Surrogate-model predictions

Crystal  Method  Remark  Work of separation W_sep [J/m^2]
LaPb3 (110) on a Mg2Sn (110) substrate  estimated r2SCAN+rVV10  this method failed a lab check: work of separation  1.38
ZrC (110) with a CoAl (110) overlayer  estimated r2SCAN+rVV10  this method has passed no lab check, and failed one on pairs that react  3.79
YCu5 (0001) on a Cu3Al (001) substrate  estimated r2SCAN+rVV10  -  3.34
α-W (100) on a SrTl (111) substrate  estimated r2SCAN+rVV10  -  2.42
As (0001) on an α-W (111) substrate  estimated r2SCAN+rVV10  -  2.92
Cmc21 WP2(010) on P63mc GaN(10-10)  estimated r2SCAN+rVV10  this method failed a lab check: work of separation  2.26
ScNi2 (111) on an YB4 (110) substrate  estimated r2SCAN+rVV10  -  4.1
P4/mbm YB4(001) on I4/mmm In(110)  estimated r2SCAN+rVV10  -  2